# Machine-learning estimates for real and hypothetical materials (not first-principles results)

At the ML-r2SCAN level, hexagonal Rh₆FeZr₂ (space group P6̄2m) shows a DFT+SOC formation energy of -0.59 eV per atom.